{"compound": "Bi2CaO4", "space_group": "C2/m", "system": "H interstitial", "method": "ML-DD-RSH-CAM", "remark": "further charges may be stable", "ε(+1/0) − Ev [eV]": 3.7}
{"compound": "Sc3Sn/a-SiO2", "method": "ML-r²SCAN", "remark": "a learned potential made the glass; this method failed a lab check", "effective work function [eV]": 3.5}